Estimates, from a fitted model

-- ML-estimated mean atomic volume of Co4ClO6F is 12.98 Å³ per atom
Correction: the ML-estimated elastic constant C11 of Mo0.98V0.02 is 489 GPa.